Surrogate-model predictions

surrogate HSE gives B on Ga's site next to Lu on Ga's site in wurtzite GaN (P63mc) an E<sub>b</sub> (B<sub>Ga</sub> (q = 0) + Lu<sub>Ga</sub> (q = 0) ⇌ (B<sub>Ga</sub>-Lu<sub>Ga</sub>) (q = 0), isolated defects minus complex) of 0.3 eV.
ML-estimated HSE predicts that a defect pair of silver on the hafnium site and fluorine on the oxygen site in HfO<sub>2</sub> (hafnium oxide) (Pca2<sub>1</sub>) has an E<sub>b</sub> (Fermi level at the host's own trapped hole's level, isolated defects minus complex) of 0.31 eV.
ML-predicted HSE gives a defect pair of phosphorus on the silicon site and tantalum on the germanium site in zincblende Si<sub>0.5</sub>Ge<sub>0.5</sub> (ordered alloy) an E<sub>b</sub> (neutral defects, isolated defects minus complex) of 0.48 eV.
ML-HSE predicts that a defect pair of aluminum on the nitrogen site and interstitial nickel in wurtzite aluminum nitride (P6<sub>3</sub>mc) has an E<sub>b</sub> (Al<sub>N</sub> (q = 0) + Ni<sub>i</sub> (q = 0) ⇌ (Al<sub>N</sub>-Ni<sub>i</sub>) (q = 0), isolated defects minus complex) of 1.48 eV.